To the reader: each result here is what a machine-learned model estimates the named functional would give, not a calculation or measurement. Some random noise has been added.

Property: attachment energy (one extra neutral interstitial joining a neutral cluster, positive if bound); system: the vacancy-centred Ga2V cluster in Si after capturing an interstitial Li atom; ML-predicted HSE06 value: about 1.64 eV.
ML-predicted HSE06 | the nearest-neighbour pair of a vacancy on the P sublattice and Cd occupying one In site in InP | neutral-pair binding energy (positive when the pair is more stable than its separate neutral parts) | 1.7 eV
Note that the ML-predicted HSE06 defect-defect binding energy for a complex of Ca substituting for Zr and the Zr interstitial at nearest-neighbour separation in ZrO2 (P21/c) (remark: all defects neutral) is 7.0 eV.
Next is Ca at a site normally held by Ge and interstitial Hf side by side in Ge (Fd-3m) (remark: all defects neutral), where ML-predicted HSE06 puts the pairwise binding energy at 2.1 eV.
What does ML-predicted HSE06 give for the pair dissociation energy (energy needed to split the neutral pair into isolated neutral defects) of the nearest-neighbour pair of interstitial Fe and a single N interstitial in SiGe, ordered as zinc blende (the real alloy is random)? 1.9 eV.
Method: ML-predicted r2SCAN; property: bulk-to-interface segregation energy; structure: a single C interstitial at the buried interface of Ta2Ni-covered Si(111) (remark: an idealized interface); value: about -1.8 eV.
The energy of segregation (dopant at the optimal interface site minus dopant in the semiconductor) obtained with ML-predicted r2SCAN for an interstitial W atom at the interface of Si(110) with an overlayer of SrSi (relaxed from COD 1538529) (remark: an idealized interface) is about -1.0 eV.
ML-predicted r2SCAN predicts the separation energy per unit area (after relaxation, impurity kept on the side that minimizes the energy) for the TiAl(101)/HfO2(210) (polar orthorhombic hafnia structure) interface after the addition of 2.6e14 H atoms per square centimetre (remark: not checked against measurements) to be about 1.36 J/m2.
The value we adopt for the ML-predicted r2SCAN segregation energy (energy change on moving the dopant from inside the semiconductor to its most stable interface site) of the V3Pt/Ge(110) interface with the Mn interstitial (remark: an idealized interface) is -2.48 eV.
Within the ML-predicted r2SCAN approximation, the segregation energy (dopant energy at the best interface site minus that inside the semiconductor) for Si at a site normally held by Ge at the boundary between Ge(110) and a film of EuSi2 (ThSi2 type) (remark: an idealized interface) takes the value about -0.19 eV.
The ML-predicted r2SCAN interfacial work of separation for Au(001) deposited over 1.4e15 Zr atoms per square centimetre on rutile-type IrO2(110) (remark: not checked against measurements) is 3.63 J/m2.
Within ML-predicted r2SCAN, the relaxed work of separation (impurity left on the energetically preferred surface) for TiAl(101) deposited over 5.8 atoms/nm² of Cr on Ti-ended Ti2SnC(0001) (211 MAX structure) (remark: not checked against measurements) comes to about 2.8 J/m².
For rutile-type SiO2(100) covered first with a sheet density of 1.1e15 O atoms per cm² and then with Zn(0001) (remark: not checked against measurements), the relaxed adhesion energy (work per area to split the interface, minimized over which surface keeps the impurity) at the ML-predicted r2SCAN level of theory is 0.86 J/m².
Our ML-predicted HSE06 estimate of the defect-pair binding energy (all species neutral, positive for attraction) for a defect pair in germanium with one O atom in place of a host Ge atom next to a single Hf atom replacing Ge is 3.7 eV.
